Estimates, from a fitted model

Each compound, then its ML-estimated shear modulus [GPa]
cubic Fe2.6325Zn0.2925Ca0.081Mg0.069Al1.9Si3O12 (#230) | 93
Ti2Mn7C7 | 133
Cs2CrF5 | 13.4
beryllium diphosphide | 66
La2FeCo8Te4 | 37.5
ZnN2 | 36.4
Pr2Ca3Cu9As7 | 40.2
CeZn2Si2 | 50
MnGaGe2 | 52
Ca2LuCu3O7 | 64
LaAlCo4 | 41.7
Zn2ScSe2 | 33.9
SrSc2Ge2 | 43.4
Sn0.8Sb0.2Pt3 | 62
Na0.92K0.08F | 28.0
Ru3N | 109
Ba2Ge4S11Zn | 18.7
Ba3In4O9 | 47.1
CrPt2 | 124
hexagonal Nb4MgC3 (#194) | 126
Mn3Al2(GeO4)3 | 85
Mn2SnCr | 48.1
Cu2Ga0.02Ge0.98Se3 | 22.8
tetragonal EuAl3.97Ga0.03 (#139) | 32.9